hexagonal MgTe(11-20)/orthorhombic CaSO4(010) junction by ML-r2SCAN+rVV10 with HSE06 band edges → VBO (film relative to the substrate) 3.3 eV
Ti3Hf/a-HfO2 interface, interfacial oxygen 7 nm⁻² by ML-r²SCAN (remark: a learned potential made the glass; this method failed a lab check) → Φm,eff 3.6 eV
CuZn(110)/MgF2(101) (rutile structure) by ML-r2SCAN+rVV10 with HSE06 band edges → Ec − EF at the interface 3.3 eV
amorphous 62.6Ta2O5·37.4ZrO2 by ML-r2SCAN+rVV10 (remark: a learned potential made the glass) → volumetric mass density 7.2 g/cm³